Machine-learning estimates, not calculations

Pmmn Cu3Sn(001) on P63/mmc Tm(10-10) was studied in ML-r²SCAN+rVV10, where its work of separation W_sep equals 2.9 J/m2.
Within ML-r²SCAN+rVV10, LaOF (101) (P4/nmm)/Ge2As2Te5 (0001) (P-3m1) is found to have a work of separation W_sep of 0.37 J/m2.
Ni2Si (100) (Pnma)/Mo3Te4 (10-11) (R-3) was studied in ML-r²SCAN+rVV10, where its work of separation W_sep equals 1.9 J/m2.
Pm-3m ZrRh3(100) on Pnnm PtGe2(110) was studied in ML-r²SCAN+rVV10, where its work of separation W_sep equals 3.85 J/m2.
Within ML-r²SCAN+rVV10, V2AlC (10-10) (P6_3/mmc)/Cu (110) (Fm-3m) is found to have a work of separation W_sep of 2.29 J/m2.
Al2O3 (0001) (R-3c)/MnTe (0001) (P6_3/mmc) was studied in ML-r²SCAN+rVV10, where its work of separation W_sep equals 0.34 J/m2.
VRh3 (110) (Pm-3m)/ScPt (110) (Pm-3m) was studied in ML-r²SCAN+rVV10, where its work of separation W_sep equals 3.86 J/m2.
P6222 CrSi2(10-10) on F-43m ZrCoBi(110) was studied in ML-r²SCAN+rVV10, where its work of separation W_sep equals 3.4 J/m2.
Within ML-r²SCAN+rVV10, Os (10-11) (P6_3/mmc)/ZrNi3 (10-11) (P6_3/mmc) is found to have a work of separation W_sep of 5.36 J/m2.
Within ML-r²SCAN+rVV10, B6O (10-11) (R-3m)/AgCl (100) (Fm-3m) is found to have a work of separation W_sep of 1.6 J/m2.
Pm-3m TiRu(111) on Fm-3m Ca(100) was studied in ML-r²SCAN+rVV10, where its work of separation W_sep equals 2.76 J/m2.
Within ML-r²SCAN+rVV10, Ti5Se4 (100) (I4/m)/Ga2S3 (010) (Cc) (remark: this method failed a lab check: work of separation) is found to have a work of separation W_sep of 1.02 J/m2.